Estimates for ideal, clean interfaces

At the ML-estimated r²SCAN+rVV10 level, tetragonal TaMoN(001) on an orthorhombic FeAl3Si2(100) substrate shows a work of separation (WoS) of 1.54 J/m^2. At the ML-estimated r²SCAN+rVV10 level, hexagonal Tl(10-11) on a tetragonal BaO2(110) substrate (remark: this method failed a lab check: work of separation) shows a work of separation (WoS) of 0.43 J/m^2. According to ML-estimated r²SCAN+rVV10, hexagonal ZrB2(10-11) on a cubic AlSb(110) substrate (remark: this method failed a lab check: work of separation) has a work of separation (WoS) of 1.75 J/m^2. At the ML-estimated r²SCAN+rVV10 level, orthorhombic Nb2C(011) on a monoclinic BaBiO3(001) substrate (remark: this method failed a lab check: work of separation) shows a work of separation (WoS) of 4.09 J/m^2. At the ML-estimated r²SCAN+rVV10 level, orthorhombic Fe3Al2Si4(010) on a tetragonal Nb3Si2(110) substrate shows a work of separation (WoS) of 4.49 J/m^2. According to ML-estimated r²SCAN+rVV10, Ce(001) bonded to TiO2-terminated SrTiO3(001) (cubic perovskite structure) (remark: this method failed a lab check: a work of adhesion's change between two substrates) has an interfacial cleavage energy of 2.46 J/m^2. According to ML-estimated r²SCAN+rVV10, Fm-3m Rh2P(110) on P6/mmm ZrB2(10-11) has a work of separation (WoS) of 3.4 J/m^2. At the ML-estimated r²SCAN+rVV10 level, cubic LaH2(110) on an orthorhombic SrSnO3(001) substrate (remark: this method failed a lab check: work of separation) shows a work of separation (WoS) of 2.36 J/m^2. According to ML-estimated r²SCAN+rVV10, P4/nmm AgLaOS(001) on Pm-3m Na3OCl(100) has a work of separation (WoS) of 1.17 J/m^2. According to ML-estimated r²SCAN+rVV10, cubic AgCl(100) on a tetragonal ScVO4(101) substrate has a work of separation (WoS) of 0.64 J/m^2. At the ML-estimated r²SCAN+rVV10 level, cubic Ag(100) on a cubic Cu3TaSe4(100) substrate (remark: this method failed a lab check: work of separation) shows a work of separation (WoS) of 1.01 J/m^2. At the ML-estimated r²SCAN+rVV10 level, P4/mmm TaRu(110) on Fm-3m ThP(100) shows a work of separation (WoS) of 2.9 J/m^2.